Machine-learning estimates for known or invented materials (not calculations).

According to ML-r2SCAN+rVV10, a Cr(110)/SrO-terminated SrTiO3(001) stack (remark: this method failed a lab check) has a work of separation of 1.04 J/m^2.
At the ML-DFT-r2SCAN level, ZrTe3 on c-BN(110) shows an interfacial energy γ of 3.10 J/m^2.
According to ML-r2SCAN with HSE06 band edges, a N interstitial (N_i) in BaN2Si (space group P2_1/c) (remark: further charges may be stable) has an acceptor level (-1/0) above E_v of 1.65 eV.
According to ML-r2SCAN+rVV10, the (001) face of BLiSe3Zn (space group Cc) has a specific surface energy of 0.47 J/m^2.
According to ML-DFT-HSE06, a Hf-site vacancy (V_Hf) in HfO8Sn3 (space group Immm) (remark: further charges may be stable) has a donor level (0/+1) above E_v of 1.25 eV.
According to ML-r2SCAN+rVV10, rhombohedral Sb(01-15)/cubic DyNiSb(100) (remark: this method failed a lab check) has a work of separation of 1.48 J/m^2.
According to ML-r2SCAN+rVV10, LiNa3Te6Th2 (space group C2/m) has an E_form of -1.34 eV/atom.
According to ML-r2SCAN+rVV10, SiBiMo7S8 (space group I422) has a shear modulus μ of 36.0 GPa.
According to ML-DFT-r2SCAN, the (131) face of LaTe6Y3 (space group C2/m) has an E_vac − E_VBM of 5.27 eV.
According to ML-DFT-r2SCAN, the Re3Y/a-Al2O3 interface, interfacial oxygen 4.5 nm⁻² (remark: a learned potential made the glass; this method failed a lab check) has a WF_eff of 3.62 eV.
According to ML-DFT-r2SCAN, Li3Tb9Ge12Ir8 (space group Fmmm) has an ω_p of 2.42 eV.
According to ML-DFT-r2SCAN, a neutral Fe-site vacancy (v_Fe) in FeRh2V (space group Fm-3m) (Fe-rich) has an E_f of 1.26 eV.
According to ML-DFT-r2SCAN, an amorphous SiO2/HfO2 stack with an oxide layer whose cations are 50% lutetium and 50% protactinium (remark: a learned potential made the glass; this method failed a lab check; the HfO2 is largely crystalline) has a ΔV_T of -0.093 V.
At the ML-DFT-HSE06 level, a Zn-on-Ni antisite (Zn_Ni) in NiS5Zn4 (space group C2) (remark: further charges may be stable) shows a donor level (0/+1) above E_v of 0.15 eV.
According to ML-r2SCAN+rVV10, an Os(0001)/MgF2(100) stack (remark: this method failed a lab check) has a work of separation of 0.45 J/m^2.
According to ML-DFT-r2SCAN, a neutral Si-site vacancy (V_Si) in La3Pd4Si4 (space group Immm) (Si-rich) has an E_f of 1.98 eV.